# ML estimates (not calculations)

When Y and Ga on each other's sites in Y4IrGa12 [#229] (charge: 0) is calculated with ML-r2SCAN, the energy to exchange two nearby atoms is 2.6 eV. We ran ML-r2SCAN on Ca3GeS4 [P1] (at 300 K) and found that its isotopically pure lattice thermal conductivity is 2.3 W/(m K).